Formula; Space group; System; Method; Remark; Result
CoCrCs2Te6Se7; Fddd; -; ML-r²SCAN+rVV10; -; bulk modulus 19.0 GPa
amorphous (SiO2)0.446(Al2O3)0.189(B2O3)0.162(CaO)0.203; -; -; ML-r²SCAN with HSE06's shift; "a learned potential made the glass; this method failed a lab check"; predicted E_Tauc 6.80 eV
Fe7Al2SiS12O; R-3; -; ML-r2SCAN; without LO-TO splitting; maximum zone-center phonon frequency (no LO-TO splitting) 612 cm-1
Ru2CaSrO8; P-3m1; -; ML-r2SCAN; -; m_e* 7.0 m_e
AlGaAs2(110)–ZrGa2 interface; -; -; ML-r²SCAN with HSE06 band edges; this method failed a lab check; n-type SBH 0.76 eV
Li in the Al matrix (T = 550 K); -; -; ML-r2SCAN; -; free energy of grain boundary segregation -0.22 eV
P-62m TaN(10-11) on Pbcm CaNb2O4(010); -; -; ML-r²SCAN+rVV10 with HSE06 band edges; this method failed a lab check; n-type SBH 2.00 eV
Zn0.0625Cd0.4375Mg0.5Se/MgSe1−xTex (x = 0.375) interface, coherently strained to (001)-oriented CdSe0.625Te0.375; -; -; ML-HSE06 + spin-orbit coupling; this method failed a lab check; conduction band step from the first layer to the second layer 0.78 eV
amorphous Si0.93Hf0.07O1.405N0.396; -; -; ML-r²SCAN+rVV10; a learned potential made the glass; energy of formation -2.51 eV atom⁻¹
Ni(111) on Ta2Si(101) (CuAl2 structure); -; -; ML-r²SCAN+rVV10; this method failed a lab check; interfacial cleavage energy 4.69 J/m2
Ag3ZrSi; P21/m; -; ML-r2SCAN; -; formation energy -0.16 eV atom⁻¹
CaMgC2O6; R-3; (10-14) facet, from the bulk band edges; ML-HSE06; -; valence band maximum below the vacuum level 7.91 eV
Ca0.5Pb0.5Zr0.75Sn0.25O3/BaxSr1−xZrO3 (x = 0.5) interface, coherently strained to (001)-oriented BiInO3; -; -; an ML model of a dielectric-dependent hybrid + spin-orbit coupling; this method failed a lab check; conduction band step from the first layer to the second layer -0.24 eV
HfPd on an a-HfSiO4 substrate; -; -; ML-r2SCAN; "a learned potential made the glass; this method failed a lab check"; eWF 4.04 eV
C24H34O6; C2; hydrogen vacancy migration, ion charge: 3, path: the easiest; ML-r²SCAN+U on a learned potential's paths; -; migration barrier 0.62 eV
Cu2Pd3Mo; P4/mmm; -; ML-r2SCAN; -; Drude plasma frequency 5.61 eV
amorphous SiO2/HfO2 with a mixed-oxide dipole layer (75% Sm, 25% Ba); -; -; ML-r2SCAN; "a learned potential made the glass; this method failed a lab check; the HfO2 is largely crystalline"; V_th shift -0.791 V
BiInO3/BiScO3 on SrTiO3(001); -; -; an ML model of a dielectric-dependent hybrid + spin-orbit coupling; this method failed a lab check; conduction band step from the first layer to the second layer 0.02 eV
Os3Rh9Mn4Ir4Ge4; R3; (0001) facet; ML-r²SCAN+rVV10; -; surface energy γ 2.34 J/m2
Mn3(SeO3)3·H2O; P-1; -; ML-r²SCAN+U; -; m_e* 3.6 m_e
ordered Ge0.5Si0.5Te2; C2/c; -; ML-HSE06; -; predicted bandgap 0.68 eV
BaPdIn2Cu; I4mm; (112) surface; ML-RPBE; -; E_ads(H) from RPBE -0.16 eV
melt-quenched amorphous Ga0.6Zn0.29Sn0.11O1.41; -; -; ML-r²SCAN+rVV10; a learned potential made the glass; E-modulus 111 GPa
Cu(111)/MgGa2O4(001) (spinel structure) interface; -; -; ML-r²SCAN+rVV10 with HSE06 band edges; -; n-type SBH 1.66 eV